crystal	symmetry	system	method	remark	charge-state transition level (0/−1) referenced to the VBM [eV]
ordered CdTe0.75Se0.25	R3m	selenium-site nitrogen	ML-r2SCAN+rVV10 with HSE06 band edges	further charges may be stable	0.05